Estimates for ideal, clean interfaces

According to estimated r2SCAN+rVV10, Fd-3m LaRu2(100) on Pm-3m ThRh3(110) has a work of separation of 3.9 J/m².
At the estimated r2SCAN+rVV10 level, Cmcm NbB(001) on P63/mmc Cr2AlC(0001) shows a work of separation of 4.7 J/m².
According to estimated r2SCAN+rVV10, ZnSnF<sub>6</sub>(01-12) with a TaP(001) overlayer (remark: this method failed a lab check: work of separation) has a work of separation of 2.5 J/m².
At the estimated r2SCAN+rVV10 level, Fm-3m Pb(111) on I-43m Pd16S7(110) shows a work of separation of 2.2 J/m².
At the estimated r2SCAN+rVV10 level, Pm-3m ThTe(111) on P63/mmc La(0001) shows a work of separation of 1.8 J/m².
According to estimated r2SCAN+rVV10, Ti<sub>2</sub>GaC(0001) with a Cr(100) overlayer has a work of separation of 3.2 J/m².
At the estimated r2SCAN+rVV10 level, Im-3m V(100) on P42/mnm SnO2(110) (remark: this method failed a lab check: work of separation) shows a work of separation of 3.3 J/m².
At the estimated r2SCAN+rVV10 level, CuAu<sub>3</sub>(110) with a NdPt<sub>2</sub>(110) overlayer shows a work of separation of 3.2 J/m².
At the estimated r2SCAN+rVV10 level, Pmmn Cu3Sn(021) on P4/mbm Nb3B2(111) shows a work of separation of 3.7 J/m².
According to estimated r2SCAN+rVV10, Zr<sub>2</sub>InN(10-10) with a Hf<sub>5</sub>Ge<sub>3</sub>(10-11) overlayer has a work of separation of 2.1 J/m².
At the estimated r2SCAN+rVV10 level, the Na(110)/NaF(001) interface (remark: this method failed a lab check: a work of adhesion's change between two substrates) shows a work of separation of 0.2 J/m².
According to estimated r2SCAN+rVV10, HfB<sub>12</sub>(110) with a V(100) overlayer has a work of separation of 6.9 J/m².
According to estimated r2SCAN+rVV10, In(101) on Li3PO4(110) (lithiophosphate structure) (remark: this method failed a lab check: a work of adhesion's change between two substrates) has a work of separation of 0.3 J/m².
According to estimated r2SCAN+rVV10, tetragonal MoO<sub>2</sub>(100) with a Ti<sub>5</sub>Te<sub>4</sub>(110) overlayer has a work of separation of 1.1 J/m².
At the estimated r2SCAN+rVV10 level, ZnAl<sub>2</sub>Se<sub>4</sub>(001) with a KH(100) overlayer shows a work of separation of 0.8 J/m².
At the estimated r2SCAN+rVV10 level, Pnma Sb2S3(101) on P2/c InTaO4(110) shows a work of separation of 0.4 J/m².
At the estimated r2SCAN+rVV10 level, WSe<sub>2</sub>(0001) with an YGe(010) overlayer (remark: this method failed a lab check: work of separation) shows a work of separation of 1 J/m².
At the estimated r2SCAN+rVV10 level, R-3c Al2O3(01-12) on P4/mbm KAlF4(001) shows a work of separation of 0.5 J/m².
According to estimated r2SCAN+rVV10, Ir<sub>2</sub>Si(100) with a Gd<sub>2</sub>BiO<sub>2</sub>(001) overlayer has a work of separation of 3.5 J/m².
According to estimated r2SCAN+rVV10, NaMgAs(001) with a cubic ZrO<sub>2</sub>(111) overlayer has a work of separation of 0.5 J/m².
According to estimated r2SCAN+rVV10, NbGe<sub>2</sub>(10-10) with a Ru(10-11) overlayer has a work of separation of 4.5 J/m².
According to estimated r2SCAN+rVV10, P6/mmm VB2(10-11) on Pmmn RuB2(110) has a work of separation of 3.9 J/m².
According to estimated r2SCAN+rVV10, Ge(100) with a RbAlF<sub>4</sub>(001) overlayer has a work of separation of 0.1 J/m².
At the estimated r2SCAN+rVV10 level, ThIr<sub>5</sub>(11-21) with a Ti<sub>2</sub>O(0001) overlayer shows a work of separation of 5.8 J/m².